Crystal, Functional, Remark, Interfacial work of separation [J m⁻²]
Co(OH)2 homobilayer, ML-r2SCAN+rVV10, this method failed a lab check, 0.621
CuC3NH4I homobilayer, ML-r2SCAN+rVV10, this method failed a lab check, 0.224
MoNCl3 homobilayer, ML-r2SCAN+rVV10, this method failed a lab check, 0.161
LuSbS4 homobilayer, ML-r2SCAN+rVV10, this method failed a lab check, 0.255
bilayer PdS2Cl2, ML-r2SCAN+rVV10, this method failed a lab check, 0.261
bilayer TaOsS4, ML-r2SCAN+rVV10, this method failed a lab check, 0.362
MgGa2Te4 homobilayer, ML-r2SCAN+rVV10, this method failed a lab check, 0.243
TaCo2Se2 homobilayer, ML-r2SCAN+rVV10, this method failed a lab check, 0.365
CaCl2 homobilayer, ML-r2SCAN+rVV10, this method failed a lab check, 0.194
HfS2 homobilayer, ML-r2SCAN+rVV10, this method failed a lab check, 0.273
TaF4 homobilayer, ML-r2SCAN+rVV10, this method failed a lab check, 0.444
CuC2S2O6F6 homobilayer, ML-r2SCAN+rVV10, this method failed a lab check, 0.162
HfSe3 homobilayer, ML-r2SCAN+rVV10, this method failed a lab check, 0.339
bilayer TiSTe, ML-r2SCAN+rVV10, this method failed a lab check, 0.332
NiO homobilayer, ML-r2SCAN+rVV10, this method failed a lab check, 0.503
Ca2CuO2Cl2 homobilayer, ML-r2SCAN+rVV10, this method failed a lab check, 0.308